| formula | space group | theory | electron effective mass [m0] |
|---|---|---|---|
| monoclinic Cs4H2BrCl | P2/m | ML-r2SCAN+rVV10 | 0.61 |
| tetragonal GeCrNbO6 | P42nm | ML-r2SCAN+U | 1.65 |
| Rb3La2YS6 | C2/m | ML-r2SCAN+rVV10 | 0.64 |
| monoclinic SrP2TiO8 | C2/m | ML-r2SCAN+U | 3.4 |
| orthorhombic KSr2SbSe5 | Immm | ML-r2SCAN+rVV10 | 0.33 |
| Sr2BaSbAs | Cmc21 | ML-r2SCAN+rVV10 | 0.36 |
| orthorhombic SmV2O6(BrO3) | Pbcm | ML-r2SCAN meta-GGA | 4.8 |
| monoclinic Ba2CrS4 | P21/m | ML-r2SCAN+rVV10 | 2.54 |
| trigonal Rb3ZnV2F9 | P-3m1 | ML-r2SCAN+U | 0.51 |
| YPO4 | P21/c | ML-r2SCAN meta-GGA | 2.09 |
| monoclinic yttrium bromide (YBr3) | C2/m | ML-r2SCAN+U+rVV10 | 1.29 |
| CsAuI2Br | Pmn21 | ML-r2SCAN+rVV10 | 0.254 |
| Ba3RaLa8Co4Te20 | P-42m | ML-r2SCAN meta-GGA | 1.46 |
| triclinic SrCaZr8(PO4)12 | P-1 | ML-r2SCAN meta-GGA | 20.3 |
| orthorhombic SrYNaTeSe2 | Cmcm | ML-r2SCAN+rVV10 | 0.61 |
| orthorhombic Sr3CaRuO6 | Pmm2 | ML-r2SCAN meta-GGA | 5.4 |
| Cu2ScLuTe4 | I-4 | ML-r2SCAN+rVV10 | 0.92 |
| HfZrRh2Sb2 | R3m | ML-r2SCAN meta-GGA | 1.27 |
| rhombohedral ZrSc4TiMn2S12 | R3 | ML-r2SCAN meta-GGA | 3.0 |
| hexagonal Mn2Mo3O8 | P63mc | ML-r2SCAN+U | 9.7 |
| monoclinic KMgZrSc3F16 | C2/c | ML-r2SCAN meta-GGA | 19.0 |
| Mg4In6O13 | Iba2 | ML-HSE06 with spin-orbit coupling where it matters, over all directions | 0.29 |
| tetragonal CuSi3As2Se2 | P-4m2 | ML-r2SCAN meta-GGA | 0.46 |
| orthorhombic MgZn4GeSe6 | Cmc21 | ML-r2SCAN+rVV10 | 0.38 |
| AcOF | P4/nmm | ML-r2SCAN meta-GGA | 0.49 |
| Cs4SCl2 | I4/mmm | ML-r2SCAN+rVV10 | 0.43 |
| monoclinic Sr(SH)Cl | C2/m | ML-r2SCAN+rVV10 | 0.65 |
| trigonal CsYW2O8 | P-3m1 | ML-r2SCAN meta-GGA | 1.37 |
| monoclinic Rb9NaCu2O6 | C2/m | ML-r2SCAN meta-GGA | 0.70 |
| C12H14CaN2O8 | C2/m | ML-r2SCAN+rVV10 | 6.1 |
| orthorhombic Sr2Eu2O5 | Pbam | ML-r2SCAN+U | 16.0 |
| orthorhombic MgCd3S4 | Amm2 | ML-r2SCAN+rVV10 | 0.209 |